The following values are all machine-learning estimates of the named functional's results, rather than calculations or measurements. Some random noise has been added.

Question: For a defect pair in SiGe (F-43m) with the Si monovacancy next to Hf occupying one Ge site, what is the binding energy (drop in energy from two distant neutral defects to one neutral pair) in ML-estimated HSE06? Answer: 2.6 eV.
For a system consisting of Pt(001) on ZrO2(001) (tetragonal zirconia structure) with B at an areal density of 13.9 nm^-2 where the two meet (remark: not checked against measurements), the ML-estimated r2SCAN relaxed adhesion energy (work per area to split the interface, minimized over which surface keeps the impurity) is 1.64 J/m2.
Based on ML-estimated r2SCAN, the relaxed interfacial work of separation for the Au(111)/Ti-ended Ti2SC(0001) (211 MAX structure) interface after the addition of Cl impurities at 9.7e14 cm⁻² (remark: not checked against measurements) is estimated at 0.1 J/m2.
Estimated work of separation (relaxed, with the impurity staying on whichever surface gives the lower energy) for a film of Ca(111) on rock salt-type TiN(110) with 4.0e14 atoms/cm² of Cl at the interface (remark: not checked against measurements) (ML-estimated r2SCAN): 2.3 J/m2.
The relaxed work of adhesion for Ni(111)/delafossite-type PtCoO2(01-12) with 1.3e15 atoms/cm² of C between film and substrate (remark: this method has passed no lab check, and failed one on pairs that react), according to ML-estimated r2SCAN+rVV10, is 1.7 J/m2.
[ML-estimated HSE06] The pair stabilization energy (energy saved by combining two neutral defects into a neutral complex) for the nearest-neighbour configuration of S on the O sublattice and C on the Zn sublattice in ZnO is 0.1 eV.
Using ML-estimated HSE06, we find that the pairing energy (isolated neutral defects minus neutral pair, positive if bound) for a single Ni interstitial in the first coordination shell of a single S atom replacing Ge in SiGe, ordered as zinc blende (the real alloy is random) is 1.1 eV.
Result for the Cl interstitial added to a vacancy whose nearest neighbours include four Mg in silicon (remark: all defects neutral), ML-estimated HSE06 level, interstitial trapping energy: 5.45 eV.
This section concerns bulk 2H-MoS2 containing the Sc-on-Mo substitution and one Zr atom in an interstitial position as nearest neighbours, whose association energy (energy released on pairing, with all species neutral) in ML-estimated HSE06 is 1.9 eV.
The ML-estimated HSE06 number for the association energy (energy released on pairing, with all species neutral) of a defect pair in LaAlO3 (R-3c) with the O monovacancy next to one P atom in place of a host O atom is 3.7 eV.
For the impurity-modified work of separation of a film of Sn(100) on HfSi2(111) (C49 structure) with 3.5 atoms of O per square nanometre at the interface (remark: not checked against measurements), ML-estimated r2SCAN yields about 0.58 J/m².
For reference, the ML-estimated r2SCAN work of adhesion (energy per area to part the interface into relaxed surfaces, leaving the impurity where the energy is lower) for the Ba(110)/fluorite-type ThO2(111) junction incorporating 5.8 atoms of B per square nanometre (remark: not checked against measurements) is 0.25 J/m2.
